Surrogate-model predictions

- R-3m GaGeTe(0001) on Pnma TcP3(100): ML-predicted r2SCAN+rVV10 work of separation 0.29 J/m^2
- monoclinic Hf$_{2}$Te(001)/tetragonal Nb$_{5}$Te$_{4}$(110) junction: ML-predicted r2SCAN+rVV10 work of separation 1.42 J/m^2
- tetragonal Ba$_{2}$ZnN$_{2}$(001)/PbFCl-type LaSF(001) junction: ML-predicted r2SCAN+rVV10 work of separation 0.78 J/m^2
- hexagonal WN(0001)/hexagonal NbAu$_{2}$(10$\bar{1}$1) junction: ML-predicted r2SCAN+rVV10 work of separation 4.68 J/m^2
- orthorhombic SrSn(010)/orthorhombic La$_{3}$TaO$_{7}$(110) junction: ML-predicted r2SCAN+rVV10 (remark: this method failed a lab check: work of separation) work of separation 0.97 J/m^2
- I4/mmm SrGa4(112) on Pnma TcP3(100): ML-predicted r2SCAN+rVV10 (remark: this method failed a lab check: work of separation) work of separation 1.48 J/m^2
- tetragonal Hf$_{5}$Te$_{4}$(100)/hexagonal Ru(10$\bar{1}$0) junction: ML-predicted r2SCAN+rVV10 work of separation 2.64 J/m^2
- hexagonal Re(10$\bar{1}$1)/rhombohedral ZnPdF$_{6}$(0001) junction: ML-predicted r2SCAN+rVV10 (remark: this method failed a lab check: work of separation) work of separation 4.11 J/m^2
- orthorhombic Cr$_{3}$C$_{2}$(001)/hexagonal Nb$_{5}$N$_{6}$(10$\bar{1}$2) junction: ML-predicted r2SCAN+rVV10 work of separation 3.49 J/m^2
- hexagonal Ru(10$\bar{1}$1)/rhombohedral Sb(0001) junction: ML-predicted r2SCAN+rVV10 work of separation 2.62 J/m^2
- tetragonal BaHfN$_{2}$(001)/cubic AlAs(110) junction: ML-predicted r2SCAN+rVV10 work of separation 0.58 J/m^2
- F-43m GaP(100) on Fm-3m LiBr(100): ML-predicted r2SCAN+rVV10 work of separation 0.53 J/m^2
- Fm-3m HfO2(111) on 4H SiC(0001)B: ML-predicted r2SCAN+rVV10 work of separation 2.23 J/m^2
- trigonal ZrTe$_{2}$(0001)/cubic YZn(100) junction: ML-predicted r2SCAN+rVV10 work of separation 1.85 J/m^2
- hexagonal Ti$_{2}$InN(0001)/tetragonal BiOCl(001) junction: ML-predicted r2SCAN+rVV10 (remark: this method failed a lab check: work of separation) work of separation 1.88 J/m^2
- trigonal BaMg$_{2}$Bi$_{2}$(0001)/tetragonal BaTiO$_{3}$(100) junction: ML-predicted r2SCAN+rVV10 work of separation 1.35 J/m^2
- β-Mo$_{2}$N(001)/orthorhombic InI(010) junction: ML-predicted r2SCAN+rVV10 (remark: this method failed a lab check: work of separation) work of separation 1.1 J/m^2
- Pm-3m ScRh3(100) on I-42m Cu2CdSiTe4(001): ML-predicted r2SCAN+rVV10 (remark: this method failed a lab check: work of separation) work of separation 2.4 J/m^2
- trigonal TiTe$_{2}$(0001)/enargite-type Cu$_{3}$PSe$_{4}$(010) junction: ML-predicted r2SCAN+rVV10 (remark: this method failed a lab check: work of separation) work of separation 0.35 J/m^2
- cubic Pd$_{3}$Sn(100)/trigonal Sc$_{2}$C(01$\bar{1}$1) junction: ML-predicted r2SCAN+rVV10 work of separation 3.33 J/m^2
- fluorite CaF$_{2}$(110)/cubic Rb$_{2}$Se(110) junction: ML-predicted r2SCAN+rVV10 work of separation 0.67 J/m^2
- rhombohedral Ti$_{5}$Al$_{2}$C$_{3}$(0001)/zircon-type TaBO$_{4}$(100) junction: ML-predicted r2SCAN+rVV10 (remark: this method failed a lab check: work of separation) work of separation 3.3 J/m^2
- cubic ZrN(100)/hcp Er(0001) junction: ML-predicted r2SCAN+rVV10 work of separation 2.35 J/m^2
- orthorhombic Ta$_{5}$B$_{6}$(010)/cubic GeTe(100) junction: ML-predicted r2SCAN+rVV10 (remark: this method failed a lab check: work of separation) work of separation 1.74 J/m^2